At the ML-r²SCAN+rVV10 level, Cu2SnO5 (P1) shows a free-carrier plasma frequency of 0.44 eV.
At the ML-DFT-r2SCAN level, Mn3CoB6Pt2 (Pmn21, #31) shows a free-carrier plasma frequency of 2.61 eV.